ML estimates (not first-principles results).

1. Pd3IrNi6Cu3CoHf3 [P-6, hexagonal]: ML-DFT (r2SCAN) visible light transmittance of a 10 nm film 19.5 %
2. Sr2Si [Pnma, orthorhombic], at 300 K: ML-DFT (r2SCAN) four-phonon percentage of the total scattering rate of heat-carrying phonons 8.9
3. In4AuPd3Ba2 [P-4m2, tetragonal]: ML-DFT (r2SCAN) lowest volume plasmon energy Ep 10.0 eV
4. CuNb9Sc2Te16S2 [Cmm2, orthorhombic]: ML-DFT (r2SCAN) lowest plasma frequency ωp 0.68 eV